Machine-learning estimates, not calculations

orthorhombic SrRuO3(100) on top of fcc Al(110); ML-predicted r2SCAN+rVV10; ideal work of separation: 2.83 J/m2
Fm-3m Pt(111) on P4/mbm Hf3Ge2(110); ML-predicted r2SCAN+rVV10; ideal work of separation: 5.25 J/m2
C2/c MgGeO3(110) on P42/nmc ZrO2(001); ML-predicted r2SCAN+rVV10; ideal work of separation: 1.1 J/m2
tetragonal Bi2O2Te(101) on top of tetragonal Pr2O2Te(101); ML-predicted r2SCAN+rVV10; ideal work of separation: 1.28 J/m2
C15 HfMo2(100) on top of tetragonal TiAl3(101); ML-predicted r2SCAN+rVV10; ideal work of separation: 4.18 J/m2
tetragonal NbP(101) on top of cubic YPo(100); ML-predicted r2SCAN+rVV10; ideal work of separation: 2.39 J/m2
cubic ZrO2(111) on top of antifluorite Li2O(111); ML-predicted r2SCAN+rVV10; ideal work of separation: 0.44 J/m2
orthorhombic CaAg(001) on top of bcc V(111); ML-predicted r2SCAN+rVV10; ideal work of separation: 2.34 J/m2
P-31m Ta2N(11-2-1) on P4/mmm FePt(101); ML-predicted r2SCAN+rVV10; ideal work of separation: 4.03 J/m2
interface between Pt(001) and Ta2B(101) (CuAl2 structure); ML-predicted r2SCAN+rVV10 (remark: this method has passed no lab check, and failed one on pairs that react); ideal work of separation: 5.97 J/m2
hexagonal Ti2GaC(0001) on top of cubic FeRh(100); ML-predicted r2SCAN+rVV10; ideal work of separation: 4.27 J/m2
β-TeO3(11-20) on top of tetragonal SrS2(112); ML-predicted r2SCAN+rVV10; ideal work of separation: 1.96 J/m2
rhombohedral PtTe(0001) on top of rhombohedral NaNO3(0001); ML-predicted r2SCAN+rVV10 (remark: this method failed a lab check: work of separation); ideal work of separation: 0.19 J/m2
P4/nmm AcOBr(001) on P-62m SrAs(10-10); ML-predicted r2SCAN+rVV10; ideal work of separation: 0.28 J/m2
tetragonal SnO(001) on top of rhombohedral YI3(0001); ML-predicted r2SCAN+rVV10; ideal work of separation: 0.2 J/m2
pyrite-type PdAs2(111) on top of hexagonal MoC(10-10); ML-predicted r2SCAN+rVV10; ideal work of separation: 2.58 J/m2
trigonal PtSe2(0001) on top of cubic RuSi(100); ML-predicted r2SCAN+rVV10 (remark: this method failed a lab check: work of separation); ideal work of separation: 1.28 J/m2
cubic Ca(100) on top of body-centered tetragonal In(101); ML-predicted r2SCAN+rVV10; ideal work of separation: 1.39 J/m2
cubic NbC(100) on top of hexagonal CuS(0001); ML-predicted r2SCAN+rVV10; ideal work of separation: 1.67 J/m2
rhombohedral Pt3Te4(0001) on top of hcp Tl(10-11); ML-predicted r2SCAN+rVV10; ideal work of separation: 0.73 J/m2
hexagonal Ru(10-11) on top of fluorite-type NiSi2(110); ML-predicted r2SCAN+rVV10; ideal work of separation: 4.53 J/m2
cubic MnS(100) on top of cubic ScNiBi(110); ML-predicted r2SCAN+rVV10; ideal work of separation: 1.09 J/m2
hexagonal Pt2Si3(0001) on top of cubic BAs(110); ML-predicted r2SCAN+rVV10 (remark: this method failed a lab check: work of separation); ideal work of separation: 1.87 J/m2
anti-ThCr2Si2-type Gd2BiO2(103) on top of hexagonal Sc5Ge3(10-11); ML-predicted r2SCAN+rVV10; ideal work of separation: 1.81 J/m2
rhombohedral MgPdF6(0001) on top of hexagonal MoS2(0001); ML-predicted r2SCAN+rVV10; ideal work of separation: 0.42 J/m2
orthorhombic Ni3B(010) on top of hexagonal Co(0001); ML-predicted r2SCAN+rVV10; ideal work of separation: 4.8 J/m2
Ti(0001) on In2O3(01−12) (corundum structure); ML-predicted r2SCAN+rVV10 (remark: this method failed a lab check: a work of adhesion's change between two substrates); ideal work of separation: 4.98 J/m2
β′-NbRu(110) on top of tetragonal TaTe4(100); ML-predicted r2SCAN+rVV10; ideal work of separation: 2.01 J/m2
rhombohedral BaGeF6(01-12) on top of cubic CuI(110); ML-predicted r2SCAN+rVV10; ideal work of separation: 0.2 J/m2
cubic HfRu(100) on top of trigonal BaMg2Bi2(0001); ML-predicted r2SCAN+rVV10 (remark: this method failed a lab check: work of separation); ideal work of separation: 2.42 J/m2
Fm-3m Al(110) on P63/mmc Ti3AlC2(0001); ML-predicted r2SCAN+rVV10; ideal work of separation: 3.47 J/m2
tetragonal ThOS(001) on top of defect chalcopyrite ZnIn2Se4(001); ML-predicted r2SCAN+rVV10; ideal work of separation: 0.87 J/m2